Predictions of a model fitted to DFT for materials that may not exist:

Task: estimate the ML-r2SCAN meta-GGA result for the (001) surface of CoPt6Sn (P4/nmm).
Answer: adsorption energy E$_{ads}$ of F at the r2SCAN level 0.12 eV